Machine-learning estimates, not calculations

[ML-estimated HSE06 hybrid DFT] w-aluminum nitride, aluminum-site manganese neighboring an interstitial vanadium atom: complex binding energy (Mn_Al^{-1} + vanadium_i^{0} → (Mn_Al-vanadium_i)^{-1}, energy cost of separating the pair) = 1.01 eV
[ML-predicted HSE06 hybrid DFT] ZB indium phosphide, indium-site beryllium neighboring phosphorus-site carbon (Be_In–C_P): complex binding energy (Be_In^{-1} + C_P^{-1} + 3 h⁺ → (Be_In-C_P)^{+1}, energy cost of separating the pair) = 0.16 eV
[ML-predicted HSE06 hybrid DFT] tetragonal germania, germanium-site tantalum neighboring an interstitial hydrogen atom (Ta_Ge–H_i): complex binding energy (Ta_Ge^{+1} + H_i^{+1} → (Ta_Ge-H_i)^{+2}, energy cost of separating the pair) = -0.3 eV
[ML-estimated HSE06 hybrid DFT] monoclinic HfO2 in P21/c, B on Hf's site next to Lu on Hf's site: complex binding energy (neutral pair from neutral constituents, energy cost of separating the pair) = 1.39 eV
[ML-estimated HSE06 hybrid DFT] CuAu-I ordered InGaAs2 in P-4m2, C on As's site next to Ge on In's site, an ordered alloy: complex binding energy (C_As^{-1} + Ge_In^{+1} → (C_As-Ge_In)^{0}, energy cost of separating the pair) = 0.26 eV
[ML-HSE06 hybrid DFT] alpha-quartz silica, oxygen-site carbon neighboring the oxygen self-interstitial (C_O–O_i): complex binding energy (C_O^{0} + O_i^{-1} → (C_O-O_i)^{-1}, energy cost of separating the pair) = 3.53 eV
[estimated HSE06 hybrid DFT] diamond-cubic Ge in Fd-3m, Cd on Ge's site next to Sn on Ge's site: complex binding energy (neutral pair from neutral constituents, energy cost of separating the pair) = 0.07 eV
[ML-predicted HSE06 hybrid DFT] theta-Al2O3 in C2/m, Si on Al's site next to Ta on Al's site: complex binding energy (Si_Al^{-1} + Ta_Al^{0} → (Si_Al-Ta_Al)^{-1}, energy cost of separating the pair) = 1.18 eV
[ML-estimated HSE06 hybrid DFT] monoclinic zirconium dioxide in P21/c, zirconium-site boron neighboring zirconium-site hafnium (B_Zr–Hf_Zr): complex binding energy (B_Zr^{0} + Hf_Zr^{0} → (B_Zr-Hf_Zr)^{0}, energy cost of separating the pair) = 0 eV
[estimated HSE06 hybrid DFT] diamond cubic Si in Fd-3m, interstitial Ni next to interstitial O: complex binding energy (neutral pair from neutral constituents, energy cost of separating the pair) = 0.36 eV
[ML-predicted HSE06 hybrid DFT] hafnon (hafnium silicate), silicon-site carbon neighboring oxygen-site fluorine (C_Si–F_O): complex binding energy (C_Si^{-2} + F_O^{-1} → (C_Si-F_O)^{-3}, energy cost of separating the pair) = 0.63 eV
[estimated HSE06 hybrid DFT] HfZrO4 in Pc, Na on Zr's site next to a vacancy of Zr, an ordered alloy: complex binding energy (Na_Zr^{-3} + V_Zr^{-4} → (Na_Zr-V_Zr)^{-7}, energy cost of separating the pair) = -1.27 eV
[ML-HSE06 hybrid DFT] 2H-WSe2 in P63/mmc, B on W's site next to interstitial Cu: complex binding energy (B_W^{-2} + Cu_i^{+1} → (B_W-Cu_i)^{-1}, energy cost of separating the pair) = 1.24 eV
[ML-HSE06 hybrid DFT] BN in F-43m, S on N's site next to interstitial Ni: complex binding energy (EF at the CBM, energy cost of separating the pair) = 2.36 eV
[estimated HSE06 hybrid DFT] carbon (C) in Fd-3m, interstitial chromium atom neighboring an interstitial lithium atom (Cr_i–Li_i): complex binding energy (Cr_i^{0} + Li_i^{+1} → (Cr_i-Li_i)^{+1}, energy cost of separating the pair) = 2.09 eV
[ML-estimated HSE06 hybrid DFT] β-Ga2O3 in C2/m, Ti on Ga's site next to Y on Ga's site: complex binding energy (Ti_Ga^{0} + Y_Ga^{0} → (Ti_Ga-Y_Ga)^{0}, energy cost of separating the pair) = 0.04 eV